Values estimated by a neural network for materials that may not exist (not calculations):

[ML-r²SCAN+rVV10] melt-quenched amorphous Si-B-P-O (cation ratio Si:B:P = 56:27:17) (remark: a learned potential made the glass): density = 2.18 g/cm³